Output of a DFT surrogate for possibly hypothetical materials (not calculations).

With ML-r2SCAN, we obtain for rhombohedral Y$_3$RuO$_6$ in No. 148 (temperature: 300 K) a median phonon lifetime (heat-carrying modes) of 15 ps.

With ML-r²SCAN+U, we obtain for Al2CoMnO6 in R-3 (at 300 K) a median phonon lifetime (heat-carrying modes) of 12 ps.